Estimated by a model fitted to DFT

With ML-r²SCAN+rVV10, we obtain for Re(0001) on TaN-ended Ta2N(10−11) (ε-Fe2N structure) (remark: this method has passed no lab check, and failed one on pairs that react) a work of interfacial separation per unit area of 3.7 J/m2.
Calculations on P21/m Ir4Si5(001) on P4/nmm LaOF(001) with ML-r²SCAN+rVV10 (remark: this method failed a lab check: work of separation) yield an interface separation energy of 1.4 J/m2.